Read every value below as a machine-learned estimate of what the stated method would give, not as a calculation or measurement. Some random noise has been added.

Estimated separation energy per unit area (after relaxation, impurity kept on the side that minimizes the energy) for an interface holding B at 0.20 monolayer coverage between Rh(111) and orthorhombic perovskite-structured SrHfO3(001) (remark: not checked against measurements) (ML-predicted r2SCAN): about 1.5 J m-2.
Method: ML-predicted r2SCAN; property: interfacial dopant segregation energy; structure: interstitial N sitting between the Gd (hcp) film and the SiGe(001) surface (remark: an idealized interface); value: -4.51 eV.
This section concerns Cu(111) in contact with X1 oxyorthosilicate-structured La2SiO5(100) across an interface containing C impurities at 7.6e14 cm⁻² (remark: this method failed a lab check: a work of adhesion's change between two substrates), whose relaxed adhesion energy (work per area to split the interface, minimized over which surface keeps the impurity) in ML-predicted r2SCAN+rVV10 is about 0.5 J m-2.
We report the ML-predicted r2SCAN work of separation after relaxation for an interface holding F at 0.92 monolayer coverage between Au(111) and rock salt-structured NbC(110) (remark: not checked against measurements) as 0.28 J m-2.
Density functional theory with ML-predicted HSE06 puts the pairing energy (isolated defects minus complex) for neutral defects for a nearest-neighbor Bi_Ge–Mn_i pair in germanium at 0.67 eV.
ML-predicted HSE06 | a Pd–W defect pair (Pd_i–W_i) in germanium (Ge) | binding energy (positive if they attract) (between neutral defects) | 0.8 eV
For the interfacial segregation energy (energy at the preferred interface site, taking the semiconductor interior as zero) for the BaSi6 (relaxed from COD 8103027)/Si(001) interface with the Ru interstitial (remark: an idealized interface), the ML-predicted r2SCAN value is -1.2 eV.
The predicted dopant segregation energy (best interface site relative to the semiconductor interior, negative if the interface is preferred) for Sn on a host lattice site at the interface of Si(001) with an overlayer of Ca5Ge3 (remark: an idealized interface), using ML-predicted r2SCAN, is -1.2 eV.
At the ML-predicted HSE06 level, the E_bind (neutral defects, energy cost of separating the pair) for a complex of chlorine replacing oxygen and hydrogen replacing oxygen (Cl_O–H_O) in alpha-Al2O3 (R-3c) is 3.1 eV.
The entry for the W(110)/anti-CdI2-structured Ta2C(01-11) boundary decorated with N at a dose of 5.7e14 cm^-2 (remark: this method has passed no lab check, and failed one on pairs that react) records the ML-predicted r2SCAN+rVV10 work of adhesion (energy per area to part the interface into relaxed surfaces, leaving the impurity where the energy is lower) as 4.01 J m-2.
The ML-predicted r2SCAN value of the relaxed film-substrate work of separation for the interface between Ga(010) and ZrO2(110) (polar orthorhombic hafnia type) containing S at 1/2 monolayer coverage (remark: not checked against measurements) is about 0.88 J m-2.
The ML-predicted r2SCAN result for the relaxed work of separation (cost per unit area of detaching the film, with the impurity on the more favourable face) of the interface between W(110) and Ti-terminated Mn5Si3-structured Ti5Si3(0001) containing C at an areal density of 6.3 nm^-2 (remark: not checked against measurements) is 3.9 J m-2.
The table lists the ML-predicted r2SCAN bulk-to-interface segregation energy for a single H interstitial at the boundary between Si(111) and a film of Ti2In5 (remark: an idealized interface) as -1.5 eV.
Using ML-predicted HSE06, we find that the pairing energy (neutral pair from neutral constituents, positive = bound) for interstitial Fe next to interstitial Pd in zinc-blende InP (F-43m) is 1.01 eV.
For Sb$_\text{Ge}$-Ag$_\text{i}$ in zinc-blende Si$_{0.5}$Ge$_{0.5}$ (ordered alloy structure), the E$_{bind}$ (neutral pair from neutral constituents, energy released on pairing) expected from ML-predicted HSE06 is about 0.1 eV.
Based on ML-predicted r2SCAN+rVV10, the relaxed separation energy per unit area for In(101)/B-terminated aluminium diboride-structured VB2(0001) with Zr at a coverage of 1.29 ML between film and substrate (remark: this method has passed no lab check, and failed one on pairs that react) is estimated at about 2.9 J m-2.
For In(101) deposited over 3.8 Al atoms per square nanometre on Sr-terminated cubic perovskite-structured SrMoO3(001) (remark: not checked against measurements), the ML-predicted r2SCAN relaxed work of separation (impurity left on the energetically preferred surface) is about 1.07 J m-2.
